Surrogate-model predictions

Calculations on a S–Te defect pair (S_O–Te_O) in monoclinic ordered Hf₀.₅Zr₀.₅O₂ in Pc (modeled as an ordered alloy) with ML-estimated hybrid DFT (HSE06) (remark: shallow levels aren't counted) yield a transition level (4+/2+) above E_v of 1.78 eV.
With ML-DFT (r2SCAN), we obtain for vacancy-mediated Mn diffusion on the Al sublattice in corundum Al₂O₃ (1+ charge state) a migration barrier of 2.94 eV.